Estimated by a model fitted to DFT

{"compound": "Fd-3m Pd13Te3(100) on Fm-3m Th(100)", "method": "ML-estimated r2SCAN+rVV10", "work of separation [J/m²]": 4.15}
{"compound": "Pm-3m YbIn(100) on P63/mmc LaSeF(10-10)", "method": "ML-estimated r2SCAN+rVV10", "remark": "this method failed a lab check: work of separation", "work of separation [J/m²]": 0.99}
{"compound": "hexagonal Ti (0001)/orthorhombic PtGe2 (010) stack", "method": "ML-estimated r2SCAN+rVV10", "work of separation [J/m²]": 3.58}
{"compound": "rutile IrO2 (101)/rhombohedral As (0001) stack", "method": "ML-estimated r2SCAN+rVV10", "work of separation [J/m²]": 1.19}
{"compound": "Pm-3m VRh3(100) on I4/mmm BaO2(001)", "method": "ML-estimated r2SCAN+rVV10", "remark": "this method failed a lab check: work of separation", "work of separation [J/m²]": 4.27}
{"compound": "fcc Rh (110)/cubic Pd16S7 (110) stack", "method": "ML-estimated r2SCAN+rVV10", "work of separation [J/m²]": 3.69}
{"compound": "orthorhombic Sc2S3 (001)/γ-Sr2GeSe4 (010) stack", "method": "ML-estimated r2SCAN+rVV10", "work of separation [J/m²]": 0.7}
{"compound": "cubic Ir (100)/tetragonal BaTiO3 (100) stack", "method": "ML-estimated r2SCAN+rVV10", "remark": "this method failed a lab check: work of separation", "work of separation [J/m²]": 1.8}
{"compound": "P63/mmc V2AlC(10-10) on Im-3m W(110)", "method": "ML-estimated r2SCAN+rVV10", "work of separation [J/m²]": 3.06}
{"compound": "trigonal CaI2 (0001)/hexagonal MoTe2 (0001) stack", "method": "ML-estimated r2SCAN+rVV10", "work of separation [J/m²]": 0.17}
{"compound": "Sb (0001) on top of HfC (110)", "method": "ML-estimated r2SCAN+rVV10", "remark": "this method has passed no lab check, and failed one on pairs that react", "work of separation [J/m²]": 1.89}
{"compound": "hexagonal Pt2B (10-10)/monoclinic TaSb2 (20-1) stack", "method": "ML-estimated r2SCAN+rVV10", "work of separation [J/m²]": 1.95}
{"compound": "hexagonal BaNiO3 (10-10)/monoclinic Ta2O5 (100) stack", "method": "ML-estimated r2SCAN+rVV10", "work of separation [J/m²]": 0.92}
{"compound": "CoAl(110) on ReB2(10−10) (rhenium diboride structure)", "method": "ML-estimated r2SCAN+rVV10", "remark": "this method has passed no lab check, and failed one on pairs that react", "work of separation [J/m²]": 4.48}
{"compound": "Fm-3m Cu(110) on Pm-3m TiRe(111)", "method": "ML-estimated r2SCAN+rVV10", "work of separation [J/m²]": 4.06}
{"compound": "trigonal Ta2C (0001)/tetragonal La2O2Te (101) stack", "method": "ML-estimated r2SCAN+rVV10", "remark": "this method failed a lab check: work of separation", "work of separation [J/m²]": 0.81}